According to ML-r2SCAN with HSE06 band edges, VSb2 on 3C-SiC(001) (remark: this method failed a lab check) has an electron barrier of 0.36 eV.
At the ML-r2SCAN with HSE06 band edges level, dicobalt silicide on a silicon(110) substrate, with Zr segregated at the interface (remark: this method failed a lab check) shows an electron barrier of 0.39 eV.